Estimated by a model fitted to DFT

A substitutional scandium impurity at the gallium site neighboring a substitutional carbon impurity at the gallium site (Sc<sub>Ga</sub>–C<sub>Ga</sub>) in zinc-blende GaAs was studied in ML-HSE06, where its binding energy (positive if they attract) (C_Ga(-1) + Sc_Ga(0) → C_Ga–Sc_Ga(-1)) equals 0.3 eV.
Interstitial carbon neighboring a vacant silicon site (C<sub>i</sub>–Va<sub>Si</sub>) in zinc-blende Si<sub>0.5</sub>Ge<sub>0.5</sub> (modeled as an ordered alloy) was studied in estimated HSE06, where its binding energy (positive if they attract) (v_Si(0) + C_i(+1) → v_Si–C_i(+1)) equals 2.42 eV.
A substitutional antimony impurity at the boron site neighboring a substitutional niobium impurity at the boron site (Sb<sub>B</sub>–Nb<sub>B</sub>) in h-BN was studied in ML-predicted HSE06, where its binding energy (positive if they attract) (Nb_B(+2) + Sb_B(+2) → Nb_B–Sb_B(+4)) equals -2.1 eV.
Se on Si's site next to interstitial Fe in diamond cubic Si (space group Fd-3m) was studied in estimated HSE06, where its binding energy (positive if they attract) (Se_Si(+1) + Fe_i(0) → Se_Si–Fe_i(+1)) equals 0.43 eV.
Interstitial iron neighboring a substitutional nitrogen impurity at the carbon site (Fe<sub>i</sub>–N<sub>C</sub>) in 3C-SiC (space group F-43m) was studied in estimated HSE06, where its binding energy (positive if they attract) (between neutral defects) equals 0.17 eV.
Ge on Mo's site next to La on Mo's site in 2H-MoS2 (space group P63/mmc) was studied in ML-estimated HSE06, where its binding energy (positive if they attract) (Fermi level at the valence band's top) equals 0.81 eV.
Within ML-HSE06, Al on W's site next to Si on W's site in 2H-WS2 (space group P63/mmc) is found to have a binding energy (positive if they attract) (Al_W(-2) + Si_W(-1) → Al_W–Si_W(-3)) of -0.31 eV.
A substitutional silicon impurity at the germanium site neighboring a substitutional selenium impurity at the oxygen site (Si<sub>Ge</sub>–Se<sub>O</sub>) in rutile GeO<sub>2</sub> was studied in ML-HSE06, where its binding energy (positive if they attract) (between neutral defects) equals -0.11 eV.